crystal  space group  case  theory  ionization potential [eV]
CaRh2Ge4S6  Pbca, No. 61  (001) slab, from the bulk band edges  ML-HSE06  5.66
ZrSnO4  Cmmm, No. 65  (010) slab, from the bulk band edges  ML-HSE06  8.70
CaTeO3  P3, No. 143  (01-11) slab, from the bulk band edges  ML-HSE06  6.48
In2SbP  I-42d  (001) surface, from the bulk band edges  ML-r²SCAN+rVV10  4.73